Values estimated by a neural network for known or invented materials:

ML-r2SCAN with HSE06's shift run on amorphous (Bi₂O₃)₀.₈₃₅(SiO₂)₀.₁₁(ZrO₂)₀.₀₅₅ (remark: a learned potential made the glass; this method failed a lab check) finished: estimated Tauc bandgap Eg = 3.10 eV
ML-r2SCAN with HSE06's shift run on amorphous As₆Te₃₀Se₆₄ (at.%) (remark: a learned potential made the glass; this method failed a lab check) finished: estimated Tauc bandgap Eg = 0.90 eV